Rough figures, taken from calculations and perturbed at random

BN (P63/mmc), S migration by the interstitial mechanism, hexagonal, charge 0
functional: approximate r2SCAN
migration barrier in the (0 0 1) plane: 0.27 eV

baddeleyite (zirconia), complex of tantalum substituting for zirconium and magnesium substituting for zirconium
functional: approximate HSE06
pair binding energy for EF = Ev + Eg/2 (isolated defects minus complex): 0.77 eV

zinc-blende Si₀.₅Ge₀.₅ (#216), complex of a hydrogen interstitial and arsenic substituting for silicon, an ordered alloy
functional: approximate HSE06
remark: As_Si–H_i(0) can rearrange into a lower defect; As_Si–H_i can rearrange into a lower defect
pair binding energy for As_Si[+] + Hᵢ[-] ⇌ (As_Si-Hᵢ)[0] (isolated defects minus complex): 0.49 eV

cubic Y2O3 (Ia-3), Zr on Y's site next to interstitial O
functional: approximate HSE06
pair binding energy for Zr_Y[0] + Oᵢ[2-] ⇌ (Zr_Y-Oᵢ)[2-] (isolated defects minus complex): 0.32 eV